Estimates from a network trained on simulations for real and hypothetical materials (not first-principles results):

crystal	space group	theory	predicted VBM–CBM gap [eV]
FrRb₂PtO₄	Immm, #71	ML-HSE06 hybrid DFT	2.19
Mg₆Nb₃Pb₂Br₈Cl₁₆	C2/m, #12	ML-HSE06 hybrid DFT	1.34